Surrogate-model predictions

Q: What does ML-estimated HSE06 give for substitutional La on the Hf site and interstitial Be on neighbouring sites in hafnon, HfSiO4?
A: The binding energy (positive if they attract) (between neutral defects) is 4.21 eV.

Q: What does surrogate HSE06 give for substitutional Ti on the La site in the first coordination shell of one Ta atom in place of a host La atom in hexagonal La2O3 (space group P-3m1)?
A: The fixed-charge binding energy for Ta_La(-2) + Ti_La(-1) → Ta_La–Ti_La(-3) is 0.3 eV.

Q: What does estimated HSE06 give for a complex of Fe substituting for Al and F on the O sublattice at nearest-neighbour separation in sapphire (Al2O3)?
A: The complex binding energy, F_O(+1) + Fe_Al(0) → F_O–Fe_Al(+1) is 0.13 eV.

Task: estimate the ML-predicted HSE06 result for the F_P substitutional defect next to a single Ga atom replacing P in zinc-blende InP.
Answer: binding energy (positive if they attract) (F_P(+2) + Ga_P(0) → F_P–Ga_P(+2)) 0.57 eV

Q: What does estimated HSE06 give for the Ba_Sr-Ga_O complex in antiferrodistortive SrTiO3?
A: The complex binding energy for total charge 0 is -0.07 eV.

Task: estimate the ML-HSE06 result for Al at a site normally held by Mo with the Ca-on-Mo substitution as its nearest neighbour in bulk 2H-MoS2.
Answer: neutral binding energy 1.12 eV

Q: What does ML-HSE06 give for the W_Al-W_Al pair in rhombohedral LaAlO3 (space group R-3c)?
A: The fixed-charge binding energy (q = +4) is -0.31 eV.

Task: estimate the ML-HSE06 result for a single Mn atom replacing In with S occupying one O site as its nearest neighbour in c-In2O3.
Answer: binding energy in the neutral charge state 0.39 eV

Q: What does ML-predicted HSE06 give for the first-neighbour pair formed by W on the Hf sublattice and C substituting for Hf in monoclinic HfO2 (space group P21/c)?
A: The stabilization energy of the pair in C_Hf(-2) + W_Hf(-1) → C_Hf–W_Hf(-3) is 0.67 eV.

Task: estimate the surrogate HSE06 result for S on the As site beside a F atom occupying an As site in zinc-blende BAs.
Answer: binding energy of the complex formed via F_As(-2) + S_As(+1) → F_As–S_As(-1) 1.7 eV

Task: estimate the surrogate HSE06 result for substitutional S on the N sublattice paired with a Cr_i interstitial in wurtzite GaN (space group P63mc).
Answer: binding energy for S_N(+1) + Cr_i(0) → S_N–Cr_i(+1) 0.1 eV

Q: What does surrogate HSE06 give for the 1NN complex of the Na_i defect with an extra Na atom between lattice sites in diamond cubic Si (space group Fd-3m)?
A: The binding energy (positive if they attract) (Fermi level at mid-gap) is -0.36 eV.

Task: estimate the ML-HSE06 result for the Nb_Ga-Sn_In complex in CuAu-type InGaAs2 (an ordered alloy).
Answer: binding energy (positive if they attract) (Fermi level at the conduction band's bottom) 0.06 eV

Task: estimate the surrogate HSE06 result for Zn on Ge's site next to Zn on Ge's site in diamond-cubic Ge (space group Fd-3m).
Answer: binding energy of the pair in charge state -3 -0.75 eV

Q: What does surrogate HSE06 give for interstitial copper beside niobium on the zinc site in wurtzite ZnO?
A: The binding energy (positive if they attract) (Nb_Zn(+1) + Cu_i(+1) + e⁻ → Nb_Zn–Cu_i(+1)) is -0.16 eV.

Task: estimate the ML-estimated HSE06 result for Ag substituting for Mg adjacent to the F_i defect in MgO (space group Fm-3m).
Answer: neutral complex dissociation energy 0.83 eV

Task: estimate the ML-estimated HSE06 result for the nearest-neighbour configuration of Ga substituting for Si and I substituting for O in α-quartz SiO2.
Answer: binding energy (positive if they attract) (Ga_Si(0) + I_O(+2) → Ga_Si–I_O(+2)) 3.04 eV

Task: estimate the ML-predicted HSE06 result for substitutional Fe on the Al site and interstitial H on neighbouring sites in wurtzite AlN.
Answer: energy lowering upon pairing, Fe_Al(0) + H_i(+1) → Fe_Al–H_i(+1) 0.27 eV

Task: estimate the ML-estimated HSE06 result for Br on N's site next to Nb on Si's site in beta-Si3N4.
Answer: binding energy of the -3 complex 0.99 eV

Q: What does ML-HSE06 give for a complex of nitrogen in place of one sulfur atom and a sulfur vacancy in zinc-blende ZnS?
A: The stabilization energy of the pair in N_S(-1) + v_S(0) → N_S–v_S(-1) is 0.25 eV.

Task: estimate the ML-predicted HSE06 result for a complex of lithium in place of one zirconium atom and magnesium replacing a zirconium atom in monoclinic ZrO2.
Answer: Fermi-level-dependent binding energy at the conduction band's bottom -0.88 eV

Task: estimate the ML-HSE06 result for the Al_Ga-Hf_Ga pair in zinc-blende GaAs.
Answer: equilibrium binding energy at the conduction band's bottom -0.01 eV

Q: What does ML-estimated HSE06 give for a complex of a Mg_In substitution and Sn in place of one Zn atom in InGaZnO4 (space group P2/m) (an ordered alloy)?
A: The binding energy (attraction positive) for Mg_In(-1) + Sn_Zn(+2) → Mg_In–Sn_Zn(+1) is 0.68 eV.

Task: estimate the ML-estimated HSE06 result for the nearest-neighbour configuration of N substituting for Te and the B-on-Zn substitution in sphalerite ZnTe.
Answer: binding energy of the neutral pair 2.55 eV